These calculated values have been blurred a little, so none is exact

{"compound": "polar orthorhombic HfO2", "system": "single La atom replacing Hf adjacent to the Sc-on-Hf substitution", "method": "approximate HSE06", "remark": "the host may rearrange around La_Hf–Sc_Hf(+1); the host may rearrange around La_Hf–Sc_Hf(0)", "+1/0 thermodynamic level (from VBM) [eV]": 0.41}
{"compound": "wurtzite GaN", "space_group": "P63mc", "system": "Al_Ga-Si_Ga pair", "method": "approximate HSE06", "binding energy of the neutral pair [eV]": 0.7}
{"compound": "4H-SiC", "system": "P_C-Si_C complex", "method": "approximate HSE06", "transition level above valence band (+2/+1) [eV]": 0.23}
{"compound": "α-Al2O3", "system": "Ge_Al-Mg_Al complex", "method": "approximate HSE06", "fixed-charge binding energy (q = -2) [eV]": -0.48}